Surrogate-model predictions

Formula & Symmetry & System & Functional & Remark & Result \\
\hline
monoclinic HfO2 & - & C on Hf's site next to F on O's site & surrogate HSE06 & shallow levels aren't counted & energy of the +3/+2 transition above the valence band top 0.25 eV \\
4H-SiC & - & one C atom in place of a host Si atom paired with Sb at a site normally held by C at nearest-neighbour distance & ML-HSE06 & shallow levels aren't counted & (+1/0) level measured from the valence band maximum 2.98 eV \\
GaN & P63mc & interstitial P diffusion, wurtzite, charge +1 & ML-predicted r2SCAN & - & activation energy for migration 1.16 eV \\
Hf0.5Zr0.5O2 in hafnia's polar orthorhombic form, with Hf and Zr in alternate (001) planes & - & one Al atom in place of a host Hf atom adjacent to substitutional Ca on the Zr site & ML-HSE06 & - & fixed-charge binding energy for Al_Hf(-1) + Ca_Zr(0) → Al_Hf–Ca_Zr(-1) 1.13 eV \\